Output of a DFT surrogate for real and hypothetical materials (not simulated directly)

K2MgSb(SH)S3 (space group No. 164) by ML-r²SCAN+rVV10 => mean sound velocity vm 2.8 km s⁻¹
Ge2MoPt (space group No. 123) by ML-r²SCAN => mean sound velocity vm 2.8 km s⁻¹
WMn2Sc9 (space group P4/mmm) by ML-r²SCAN => mean sound velocity vm 3.2 km s⁻¹
Y5AsP4 (space group No. 215) by ML-r²SCAN+rVV10 => mean sound velocity vm 4.0 km s⁻¹
TiVMoAl (space group No. 216) by ML-r²SCAN => mean sound velocity vm 3.9 km s⁻¹
HfZrCo2Ni2P4 (space group No. 38) by ML-r²SCAN => mean sound velocity vm 3.9 km s⁻¹
Y8Sc3InNi4Mo2 (space group No. 65) by ML-r²SCAN => mean sound velocity vm 2.6 km s⁻¹
Ca4O3 (space group No. 166) by ML-r²SCAN+rVV10 => mean sound velocity vm 4.1 km s⁻¹
Ca3Au2Ga4 (space group No. 12) by ML-r²SCAN => mean sound velocity vm 2.5 km s⁻¹
CuAu2Zn8 (space group C2/m) by ML-r²SCAN => mean sound velocity vm 1.8 km s⁻¹
Sr3SO6 (space group R-3) by ML-r²SCAN => mean sound velocity vm 3.0 km s⁻¹
GaZr2F11 (space group No. 140) by ML-r²SCAN => mean sound velocity vm 4.3 km s⁻¹